Properties predicted by machine learning (not calculations)

Task: estimate the ML-RPBE result for the (101) facet of rubidium hafnium titanium nitride RbHf3TiN5 [#123].
Answer: DFT-RPBE OH adsorption energy -1.74 eV

Q: What does ML-r2SCAN with HSE06 band edges give for vanadium substituting for Sc in strontium scandium oxide Sr3Sc2O6 [#139] (remark: further charges may be stable)?
A: The E(-/0) - E_VBM is 3.55 eV.

Task: estimate the ML-r2SCAN+rVV10 result for C5H2N4 [#29].
Answer: electron band mass 4.9 mₑ

Task: estimate the ML-DFT-PBEsol result for LiW7Ir4 intermetallic [#156].
Answer: formation energy from the elements -0.09 eV per atom